# Surrogate-model predictions for materials that may not exist

## Ga2Np3O12 (R-3, rhombohedral)
ML-r²SCAN+U shifted to the HSE06 gap results
direct absorption coefficient at 589 nm: 0.0 per μm

## GeMgNa2 (P-43m, cubic)
ML-r²SCAN shifted to the HSE06 gap results
direct absorption coefficient at 589 nm: 54.6 per μm

## CuIn5Te8 (P-4, tetragonal)
ML-r²SCAN+rVV10 shifted to the HSE06 gap results
direct absorption coefficient at 589 nm: 10.3 per μm

## Cu2InO6 (P-1, triclinic)
ML-r²SCAN+rVV10 shifted to the HSE06 gap results
direct absorption coefficient at 589 nm: 7.1 per μm

## Cd2Mg2STe3 (Pmn2_1, orthorhombic)
ML-r²SCAN+rVV10 shifted to the HSE06 gap results
direct absorption coefficient at 589 nm: 0.1 per μm

## Sr3CdB8S16 (P-1)
ML-r²SCAN+rVV10 shifted to the HSE06 gap results
direct absorption coefficient at 589 nm: 0.0 per μm

## Ag3NbTe2S2 (Cmm2)
ML-r²SCAN shifted to the HSE06 gap results
direct absorption coefficient at 589 nm: 0.1 per μm

## MgMnV(AsO4)2F2 (P-1)
ML-r²SCAN+U shifted to the HSE06 gap results
direct absorption coefficient at 589 nm: 0.1 per μm